crystal & method & remark & interfacial work of adhesion (bounded above by 2γ of the metal) [J m⁻²] \\
\hline
film of Co(0001) on Al-terminated 211 MAX-structured Nb2AlC(0001) & ML-r²SCAN+rVV10 & this method failed a lab check & 4.1 \\